Estimated by a model fitted to DFT

formula & method & work of separation [J/m²] \\
\hline
F-43m AlP(110) on I41/amd ScVO4(101) & ML-predicted r²SCAN+rVV10 & 0.9 \\
Cr$_2$AlC(10$\bar{1}$0) on top of PdTe(10$\bar{1}$0) & ML-predicted r²SCAN+rVV10 & 1.4 \\